## In0.5625Ga0.4375As/AlAs0.4375Sb0.5625 on GaSb(001)
ML-HSE06 + SOC results
remark: this method failed a lab check
hole barrier from In₀.₅₆₂₅Ga₀.₄₃₇₅As into AlAs₀.₄₃₇₅Sb₀.₅₆₂₅: 0.12 eV

## Al₀.₁₈₇₅In₀.₈₁₂₅Sb–CdTe₀.₆₂₅Se₀.₃₇₅ heterointerface on a (110) In₀.₇₅Ga₀.₂₅Sb substrate
ML-HSE06 + SOC results
remark: this method failed a lab check
hole barrier from In₀.₈₁₂₅Al₀.₁₈₇₅Sb into CdSe₀.₃₇₅Te₀.₆₂₅: 0.87 eV

## In0.75Ga0.25As0.4375P0.5625/In0.3125Al0.25Ga0.4375As on GaSb(001)
ML-HSE06 + SOC results
remark: this method failed a lab check
hole barrier from In₀.₇₅Ga₀.₂₅As₀.₄₃₇₅P₀.₅₆₂₅ into In₀.₃₁₂₅Al₀.₂₅Ga₀.₄₃₇₅As: -0.14 eV

## Al0.5Ga0.5As/AlP on InP(001)
ML-HSE06 + SOC results
remark: this method failed a lab check
hole barrier from Al₀.₅Ga₀.₅As into AlP: 0.53 eV